Estimated by a model fitted to DFT

## monoclinic ZrO2, substitutional Be on the Zr site next to F substituting for O
ML-predicted HSE06 results
remark: shallow levels aren't counted
charge transition level (+2/+1) below the conduction band minimum: 4.67 eV